Machine-learning estimates for materials that may not exist

| Formula | Space group | Case | Method | Migration barrier [eV] |
|---|---|---|---|---|
| Ga₆LiSi | R3̄m | vacancy-mediated Li self-diffusion, ion charge: 3, path: the easiest | ML-HSE06 on a learned potential's paths | 0.8 |